Calculated results with some random noise added

According to approximate HSE06, one C atom in place of a host Si atom with one C atom in place of a host Si atom as its nearest neighbour in 4H-SiC has a defect-pair binding energy for C_Si(0) + C_Si(0) + 2 h⁺ → C_Si–C_Si(+2) of 0.18 eV.

According to approximate HSE06, the first-neighbour pair formed by a vacant O site and one W atom in place of a host Hf atom in monoclinic HfO2 (P21/c) (remark: some electrons of W_Hf–v_O(-3) may be the host's own) has a ε(-2/-3) measured down from the conduction band edge of 1.13 eV.

According to approximate HSE06, one Ca atom in place of a host Ga atom with one In atom in place of a host Ga atom as its nearest neighbour in wurtzite GaN (P63mc) has a transition level below conduction band (+1/0) of 3.09 eV.